Estimates for ideal, clean interfaces

## AgCl(100)/Ba3Nb2O8(01-12) junction
ML-r²SCAN+rVV10 results
work of separation: 0.66 J/m²

## Co(0001) bonded to NbSi2(11−21)
ML-r²SCAN+rVV10 results
remark: this method has passed no lab check, and failed one on pairs that react
work of separation: 4.14 J/m²